Learned estimates of DFT results for possibly hypothetical materials (not first-principles results):

ML-r²SCAN predicts that Al3La3NbSi2 [P2_1/c, no. 14] has an elastic constant C33 of 134 GPa.